Neither calculated nor measured, every value below is a machine-learned model's estimate of what the named method would find. Some random noise has been added.

ML-predicted HSE06 predicts the binding energy of the added interstitial for the defect in Si (Fd-3m) made by adding one W atom in an interstitial position to a complex of one vacancy and one Be on adjoining lattice sites (remark: all defects neutral) to be 3.20 eV.
Within ML-predicted HSE06, the pairwise binding energy for a pair of adjacent defects in SiGe, ordered as zinc blende (the real alloy is random) comprising an interstitial Cr atom and substitutional Se on the Si site (remark: all defects neutral) comes to 0.1 eV.
When a vacant site bordered by one Se and three As in substitutional positions in germanium (remark: all defects neutral) is treated with ML-predicted HSE06, the total vacancy-dopant binding energy is 7.1 eV.
Here the pair binding energy (neutral charge states, negative if unbound) for Si (Fd-3m) containing interstitial B and a substitutional Mg atom as nearest neighbours is given by ML-predicted HSE06 as 3.93 eV.
For the nearest-neighbour configuration of one Re atom in place of a host Ge atom and the Be_Ge substitutional defect in germanium, ML-predicted HSE06 gives the pair binding strength (energy by which the neutral pair lies below its separate neutral constituents) as about 0.2 eV.
With the ML-predicted HSE06 functional, the stepwise interstitial binding energy for the O interstitial trapped by the B2V cluster in Ge (Fd-3m) (remark: all defects neutral) works out to 3.99 eV.
Density functional theory with ML-predicted HSE06 puts the defect-pair binding energy (all species neutral, positive for attraction) for Sc on the Si sublattice in the first coordination shell of Fe on the Si sublattice in Si at 1.8 eV.
In this work, the incremental interstitial binding energy for the complex formed when an extra vanadium atom between lattice sites joins a vacancy whose nearest neighbours include four Zn in silicon (remark: all defects neutral) at the ML-predicted HSE06 level is 2.3 eV.
Estimated pair binding energy (neutral charge states, negative if unbound) for the nearest-neighbour pair of Ti occupying one Si site and Sc on a host lattice site in silicon (ML-predicted HSE06): about 2.3 eV.
The ML-predicted HSE06 result for the binding energy (cost of moving the two defects far apart, all species neutral) of an extra Ru atom between lattice sites paired with substitutional Cr at nearest-neighbour distance in silicon is about 1.86 eV.
